Machine-learning estimates, not calculations

| formula | functional | work of separation per unit area [J m⁻²] |
|---|---|---|
| CaO(100) (Fm-3m) with a ZnIn<sub>2</sub>Te<sub>4</sub>(100) (I-4) overlayer | ML-r2SCAN+rVV10 | 0.27 |